{"compound": "orthorhombic Ca2Ga3Pt4", "space_group": "#64", "method": "ML-HSE06", "estimated electronic band gap [eV]": 0.0}
{"compound": "monoclinic Cu3LuO6", "space_group": "#12", "method": "ML-G0W0 with spin-orbit coupling", "estimated electronic band gap [eV]": 1.2}
{"compound": "cubic AsK3O3", "space_group": "#198", "method": "ML-HSE06", "estimated electronic band gap [eV]": 5.0}
{"compound": "orthorhombic BrH4PbSi", "space_group": "#61", "method": "ML-HSE06", "estimated electronic band gap [eV]": 3.3}
{"compound": "monoclinic Li3Mg2S6Sb", "space_group": "#12", "method": "ML-G0W0 with spin-orbit coupling", "estimated electronic band gap [eV]": 2.4}
{"compound": "tetragonal CdN2", "space_group": "#98", "method": "ML-HSE06", "estimated electronic band gap [eV]": 1.9}
{"compound": "trigonal BaMg2N2", "space_group": "#164", "method": "ML-DD-RSH-CAM with spin-orbit coupling", "estimated electronic band gap [eV]": 2.4}
{"compound": "GaFe2Ag12Mo3RuO18", "space_group": "Pm", "method": "ML-HSE06", "estimated electronic band gap [eV]": 0.6}
{"compound": "orthorhombic BrF4H2IO6Zr2", "space_group": "#62", "method": "ML-HSE06", "estimated electronic band gap [eV]": 4.9}
{"compound": "CsRbNa2Cl4O16", "space_group": "P21/m", "method": "an ML model of an optimally tuned hybrid with spin-orbit coupling", "estimated electronic band gap [eV]": 10.6}
{"compound": "Ge7H5N3O2", "space_group": "P-1", "method": "ML-HSE06", "estimated electronic band gap [eV]": 2.5}
{"compound": "triclinic MnO5Ru", "space_group": "#2", "method": "ML-HSE06", "estimated electronic band gap [eV]": 0.7}
{"compound": "Sr2MnSbAs", "space_group": "Cmc21", "method": "ML-HSE06", "estimated electronic band gap [eV]": 1.4}
{"compound": "LaYV2O2N4", "space_group": "Pmc21", "method": "ML-HSE06", "estimated electronic band gap [eV]": 1.9}
{"compound": "orthorhombic Ag2F8SnSr", "space_group": "#60", "method": "ML-HSE06", "estimated electronic band gap [eV]": 3.6}
{"compound": "orthorhombic As2Cs8Se", "space_group": "#71", "method": "ML-HSE06", "estimated electronic band gap [eV]": 1.0}